(10-14) rhombohedral YScO3 surface (R-3), from the bulk band edges / ML-HSE06 / E_vac − E_VBM: 7.36 eV
YLaFeWO6 (P1) / ML-r2SCAN+U (remark: without LO-TO splitting) / maximum zone-center phonon frequency (no LO-TO splitting): 714 cm-1